Machine-learning estimates for possibly hypothetical materials (not first-principles results).

When amorphous boron strontium oxynitride (Sr/(B+Sr) = 0.46, N/(N+O) = 0.38) is calculated with ML-r2SCAN+rVV10 (remark: a learned potential made the glass), the formation energy per atom (E_form) is -2.26 eV atom⁻¹. When a-Hf0.55Sn0.45O2 is calculated with ML-r2SCAN+rVV10 (remark: a learned potential made the glass), the formation energy per atom (E_form) is -2.81 eV atom⁻¹. We ran ML-r2SCAN+rVV10 on amorphous In52Ga37Sn11 oxide (remark: a learned potential made the glass) and found that its formation energy per atom (E_form) is -1.86 eV atom⁻¹. When amorphous silicon magnesium boron aluminum oxynitride (Mg/(Si+Mg+B+Al) = 0.21, B/(Si+Mg+B+Al) = 0.16, Al/(Si+Mg+B+Al) = 0.14, N/(N+O) = 0.23) is calculated with ML-r2SCAN+rVV10 (remark: a learned potential made the glass), the formation energy per atom (E_form) is -2.47 eV atom⁻¹. We ran ML-r2SCAN+rVV10 on a-Se0.71Mg0.15Sb0.14 (remark: a learned potential made the glass) and found that its formation energy per atom (E_form) is -0.33 eV atom⁻¹. We ran ML-r2SCAN+rVV10 on a-Hf0.71Ga0.21Ba0.08O1.81 (remark: a learned potential made the glass) and found that its formation energy per atom (E_form) is -3.39 eV atom⁻¹. When a-Se0.5S0.35Si0.15 is calculated with ML-r2SCAN+rVV10 (remark: a learned potential made the glass), the formation energy per atom (E_form) is -0.17 eV atom⁻¹. When a-Zn0.73In0.22Al0.05O1.13 is calculated with ML-r2SCAN+rVV10 (remark: a learned potential made the glass), the formation energy per atom (E_form) is -1.69 eV atom⁻¹.